Task: estimate the ML-r2SCAN+rVV10 result for GaCs2BTe5 (#2).
Answer: lattice vibrational free energy at 100 K 14.1 meV/atom

Q: What does ML-r2SCAN give for CuPd4Mn (#47)?
A: The largest spin magnetic moment in an atom-centered sphere is 4.13 μB.